According to ML-r²SCAN, amorphous SiO2/HfO2 with a mixed-oxide dipole layer (50% Ti, 50% W) (remark: a learned potential made the glass; this method failed a lab check; the HfO2 is largely crystalline) has a threshold shift of -0.181 V.
At the ML-r²SCAN level, amorphous As88Mg12 oxide (remark: a learned potential made the glass) shows a formation energy of -1.92 eV/atom.
According to ML-HSE06, an oxygen dopant on a fluorine site in Na3Zn2F7 (space group I4/mmm) (remark: further charges may be stable) has a transition level above valence band (0/-1) of 2.63 eV.
At the ML-r2SCAN+rVV10 level, a-Ge30S38Te24Se8 (remark: a learned potential made the glass) shows a formation energy of -0.15 eV/atom.
At the ML-r²SCAN level, Pt2Cu3Mo (space group Cmmm) shows an energy of formation of -0.11 eV per atom.
At the ML-r2SCAN+rVV10 level, the (010) surface plane of Ba3GeS5 (space group Pnma) (from the bulk band edges) shows an ionization potential of 3.61 eV.
According to ML-r²SCAN, Na2Se (space group Fm-3m) (remark: without LO-TO splitting) has a top optical phonon of 181 cm⁻¹.
According to ML-r2SCAN+rVV10, amorphous Co38O21Al30H11 at 2.848 g/cm³ (remark: a learned potential made the glass) has a formation energy of -0.72 eV/atom.
At the ML-r2SCAN+U, without spin-orbit coupling, over all directions level, AuCo8O4(PO4)3F4 (space group P1) shows a mean electron mass of 4.1 electron masses.
According to ML-r2SCAN+rVV10 with HSE06 band edges, a zinc dopant on a phosphorus site in SiP (space group Cmc2_1) (under the most favorable growth conditions for the defect) (remark: further charges may be stable) has a formation energy with Fermi level in mid gap of 2.14 eV.
According to ML-r2SCAN+rVV10, amorphous Ge30As21Ga20S29 (remark: a learned potential made the glass) has a formation energy of -0.22 eV/atom.
At the ML-r²SCAN level, the (1-10) surface plane of Ba16CuTi3O24 (space group P-1) shows an ionization potential of 3.37 eV.
According to ML-r2SCAN+rVV10, Cs3LaY2Mg3Se9 (space group Cmcm) has a mean electron mass of 0.77 electron masses.
At the ML-r²SCAN level, amorphous Si52Ta40Sr8 oxide (remark: a learned potential made the glass) shows a formation energy of -2.98 eV/atom.
At the ML-RPBE level, the (131) surface of CrAu5 (space group Cmmm) shows an adsorption energy of H by RPBE of 0.25 eV.
According to ML-r2SCAN with HSE06 band edges, Gd5Si3 on N-terminated diamond(110) (remark: this method failed a lab check; 4f levels left out) has an electron barrier of 2.58 eV.
According to ML-r2SCAN+rVV10, Tl3BeCl5 (space group I4/mcm) has an energy of formation of -1.41 eV per atom.
At the ML-HSE06 + spin-orbit coupling level, the interface of InAs1−xSbx (x = 0.0625) with In0.5625Al0.4375As0.5Sb0.5, strained to GaSb (110) (remark: this method failed a lab check) shows an electron barrier from the first layer into the second of 0.82 eV.
According to ML-r2SCAN+rVV10, Nb2F13 (space group P-1) (remark: without LO-TO splitting) has a top optical phonon of 889 cm⁻¹.
At the ML-r²SCAN level, the (100) surface of Co5Si3 (space group I4/mcm) shows a surface energy of 1.94 J/m².
At the ML-HSE06 level, Cs3CaGe2Cl9 (space group P-3m1) shows an estimated band gap of 3.55 eV.
At the ML-r2SCAN+rVV10 level, Sb3As2P3Se6S6 (space group P312) shows a mean lattice thermal conductivity with one isotope of each element at 300 K by the Boltzmann equation in r2SCAN of 0.74 W/(m K).
According to ML-r²SCAN, Zr6ScBi2 (space group P-62m) has a plasma frequency of 1.84 eV.
At the ML-r²SCAN level, K2SnO3 (space group P6_3/mcm) shows a static permittivity of 9.0.